Sc6YLaCaBa (#12) was studied in ML-r2SCAN meta-GGA, where its net magnetic moment equals 0.00 μB per atom. PdS4 (#5) was studied in ML-r2SCAN+rVV10, where its cohesive energy equals 3.5 eV/atom. YbSc3B4O12 (#2) was studied in ML-r2SCAN meta-GGA, where its reflectance below the gap equals 0.10. RhZr2N (#166) was studied in ML-r2SCAN meta-GGA, where its universal anisotropy index equals 1.0. GaPd2Y2Si3 (#8) was studied in ML-r2SCAN meta-GGA, where its interband ε2 (1.5 eV) equals 21. WY2O6 (#150) was studied in ML-r2SCAN meta-GGA, where its electron polaron binding equals 320 meV. Mg4BSb3P2O2 (#156) was studied in ML-r2SCAN+rVV10, where its elastic constant (C12) equals 62 GPa. Au7Cu5Y (#44) was studied in ML-r2SCAN meta-GGA, where its permittivity at 633 nm (ε2) equals 11. Within ML-r2SCAN+rVV10, HfGeTe4 (010) on Sr3Ti2O7 (001) is found to have an interface dipole of 0.8 eV. Within ML-r2SCAN meta-GGA, CuIrBa3 (#59) is found to have an absorption of a small sphere in water (700 to 1350 nm) of 7.6 μm²/μm³. CaTlF3 (#160) was studied in ML-r2SCAN meta-GGA, where its gap slope with pressure equals -16 meV/GPa. AgInTeS (R3m) was studied in ML-r2SCAN meta-GGA, where its Debye temperature equals 149 K.